# Predictions of a model fitted to DFT for possibly hypothetical materials (not simulated directly)

Calculations on orthorhombic Cs2YbO4 [Pnma, orthorhombic] with ML-r2SCAN+U yield an effective mass (holes) of 8.6 mₑ.
Calculations on tetragonal Cs2Mg24Te25 [I-4m2, tetragonal] with ML-r2SCAN+rVV10 yield an effective mass (holes) of 1.39 mₑ.
With ML-DFT-r2SCAN, we obtain for monoclinic strontium phosphate (Sr3(PO4)2) [C2/c, monoclinic] an effective mass (holes) of 7.3 mₑ.
Calculations on monoclinic CuPO4 [C2/c, monoclinic] with ML-DFT-r2SCAN yield an effective mass (holes) of 3.5 mₑ.
Calculations on Al9AgGe7O28 [P63/mmc] with ML-DFT-r2SCAN yield an effective mass (holes) of 12.8 mₑ.
Calculations on monoclinic KNa3WO5 [C2/m, monoclinic] with ML-r2SCAN+rVV10 yield an effective mass (holes) of 7.8 mₑ.
Calculations on triclinic C9H7NaO7 [P-1, triclinic] with ML-r2SCAN+rVV10 yield an effective mass (holes) of 10.6 mₑ.
With ML-r2SCAN+U+rVV10, we obtain for triclinic TlMnCu2Cl8 [P1, triclinic] an effective mass (holes) of 4.0 mₑ.
With ML-r2SCAN+rVV10, we obtain for monoclinic metatelluric acid (H2TeO4) [C2/c, monoclinic] an effective mass (holes) of 4.3 mₑ.
Calculations on tetragonal Mg2HfSnN4 [I-4, tetragonal] with ML-r2SCAN+rVV10 yield an effective mass (holes) of 2.08 mₑ.
Calculations on monoclinic NiFeAs4O12 [C2, monoclinic] with ML-r2SCAN+U yield an effective mass (holes) of 36 mₑ.
With ML-r2SCAN+U, we obtain for rhombohedral K3NaVCl6 [R-3c, rhombohedral] an effective mass (holes) of 26.8 mₑ.
Calculations on tetragonal KLiO [P4/nmm, tetragonal] with ML-DFT-r2SCAN yield an effective mass (holes) of 3.06 mₑ.
Calculations on RbKBr2 [R-3m] with ML-r2SCAN+rVV10 yield an effective mass (holes) of 3.3 mₑ.
Calculations on C30H22Br8Zn2Ni4O12 [P-1] with ML-r2SCAN+rVV10 yield an effective mass (holes) of 12.7 mₑ.
Calculations on tetragonal KPaTe2Cl [P4/nmm, tetragonal] with ML-r2SCAN+rVV10 yield an effective mass (holes) of 13.9 mₑ.
With ML-r2SCAN+rVV10, we obtain for monoclinic K4(O2)F2 [C2/m, monoclinic] an effective mass (holes) of 9.4 mₑ.
With ML-r2SCAN+U+rVV10, we obtain for monoclinic KAgMnCl4 [P2_1/m, monoclinic] an effective mass (holes) of 3.07 mₑ.
Calculations on Ga3Rh5O12 [P1] with ML-DFT-r2SCAN yield an effective mass (holes) of 6.6 mₑ.
Calculations on orthorhombic NbSiO4 [Pnma, orthorhombic] with ML-DFT-r2SCAN yield an effective mass (holes) of 7.4 mₑ.
Calculations on BiC3O3H6S6 [P-1] with ML-r2SCAN+rVV10 yield an effective mass (holes) of 3.8 mₑ.
Calculations on monoclinic C2H7SrO8Dy [P2_1/c, monoclinic] with ML-r2SCAN+rVV10 yield an effective mass (holes) of 10.9 mₑ.
With ML-DFT-r2SCAN, we obtain for triclinic Ba4MgRu3O12 [P-1, triclinic] an effective mass (holes) of 9.3 mₑ.
Calculations on monoclinic Cs2RbTi3Tl3O9 [P2_1, monoclinic] with ML-r2SCAN, averaged at 300 K, over all directions yield an average effective mass of holes of 4.0 mₑ.
With ML-r2SCAN+rVV10, we obtain for RbScGeS3 [C2/m] an effective mass (holes) of 1.12 mₑ.
With ML-r2SCAN+rVV10, we obtain for monoclinic Rb3HClF [P2_1/m, monoclinic] an effective mass (holes) of 10.5 mₑ.
Calculations on monoclinic TaFeAg2Bi3S9 [P2_1, monoclinic] with ML-DFT-r2SCAN yield an effective mass (holes) of 7.3 mₑ.
With ML-DFT-r2SCAN, we obtain for triclinic Cu2InAlSe2O2 [P1, triclinic] an effective mass (holes) of 1.32 mₑ.
Calculations on rhombohedral Ca2Mg2Mo2S3O16 [R3, rhombohedral] with ML-r2SCAN+U yield an effective mass (holes) of 17.8 mₑ.
Calculations on monoclinic Rb2BaHf2Se6 [C2/m, monoclinic] with ML-r2SCAN+rVV10 yield an effective mass (holes) of 0.69 mₑ.
Calculations on YAgTeSe [P21] with ML-r2SCAN+rVV10 yield an effective mass (holes) of 0.45 mₑ.
With ML-DFT-r2SCAN, we obtain for monoclinic RbBe(HSeO3)2Br [P2/c, monoclinic] an effective mass (holes) of 5.1 mₑ.